None of the values below was calculated or measured; each is a machine-learned estimate of what the named method would yield. Some random noise has been added.

The estimated HSE06 value of the binding energy (cost of moving the two defects far apart, all species neutral) for substitutional Sr on the Sc site adjacent to Ga at a site normally held by Sc in Sc2O3 is about 1.0 eV.
For the nearest-neighbour pair of a single Hf interstitial and interstitial F in germanium, the defect-pair binding energy (all species neutral, positive for attraction) at the estimated HSE06 level of theory is 2.0 eV.
With estimated r2SCAN, the impurity-modified work of separation for the interface between Bi(0001) and Ta-ended Ta2AlC(0001) (211 MAX structure) containing an amount of N equivalent to 3/4 ML (remark: not checked against measurements) is 1.02 J/m².
In estimated r2SCAN, the bulk-to-interface segregation energy associated with a single Ni interstitial at the boundary between Ge(001) and a film of Sr (remark: an idealized interface) is -1.4 eV.
Our estimated r2SCAN estimate of the segregation energy (energy change on moving the dopant from inside the semiconductor to its most stable interface site) for substitutional N on the Si site at the boundary between Si(110) and a film of ZrMo2 (remark: an idealized interface) is -3.3 eV.
The value we adopt for the estimated HSE06 association energy (energy released on pairing, with all species neutral) of the La_Si substitutional defect immediately neighbouring the Co_Si substitutional defect in Si (Fd-3m) is 2.2 eV.
For Al(001) bonded to C54-type TiSi2(111) with 3.7e14 H atoms per square centimetre in between (remark: this method has passed no lab check, and failed one on pairs that react), we find the estimated r2SCAN+rVV10 relaxed work of adhesion to be about 1.56 J/m².
Turning to Cu at an interstitial site as a nearest neighbour of N at an interstitial site in SnO2 (P42/mnm), the estimated HSE06 neutral binding energy (referenced to the two isolated neutral defects, positive if pairing is favoured) amounts to about 2.55 eV.
